These calculated values have been blurred a little, so none is exact

approximate hybrid DFT (HSE06) predicts that an O self-interstitial paired with an O self-interstitial in m-HfO2 (remark: O_i–O_i(-4) may not be converged) has a binding energy of the complex (positive = bound) for O_i′′ + O_i′′ → (O_i-O_i)′′′′ of -0.63 eV. approximate hybrid DFT (HSE06) gives As diffusing interstitially in aluminum nitride AlN (1- charge state) a migration barrier in all three dimensions of 2.09 eV. approximate hybrid DFT (HSE06) predicts that B on Si's site next to interstitial O in 4H-SiC (space group P63mc) (remark: B_Si–O_i can rearrange into a lower defect) has a trap level Et − Ev (0/1-) of 0.41 eV. approximate hybrid DFT (HSE06) gives an Al dopant on a Ga site paired with the O vacancy in β-Ga2O3 (space group C2/m, no. 12) (remark: Al_Ga–v_O(+2) has rearranged away from the named sites) a binding energy of the complex (positive = bound) for EF at midgap of -0.27 eV. approximate hybrid DFT (HSE06) gives a Mg dopant on a Si site paired with a N dopant on an O site in low quartz (SiO2) (remark: Mg_Si–N_O can rearrange into a lower defect; the host may rearrange around Mg_Si(0)) a binding energy of the complex (positive = bound) for Mg_Si^× + N_O^• → (Mg_Si-N_O)^• of 3.46 eV.